Pnma Ni2Si(001) on P42/nmc HfO2(101) by ML-r2SCAN+rVV10 with HSE06 band edges (remark: this method failed a lab check) -> electron barrier 2.2 eV
R-3m PtTe(0001) on Fd-3m Gd2Ti2O7(110) by ML-r2SCAN+rVV10 with HSE06 band edges (remark: this method failed a lab check; 4f levels left out) -> electron barrier 2.1 eV
Pm-3m YPt3(110) on P42/mbc SeO2(100) by ML-r2SCAN+rVV10 with HSE06 band edges (remark: this method failed a lab check) -> electron barrier 2.0 eV
Au(111) on a XeIF7(001) substrate, lattice match 2 by ML-r2SCAN+rVV10 with HSE06 band edges (remark: this method failed a lab check) -> electron barrier 0.5 eV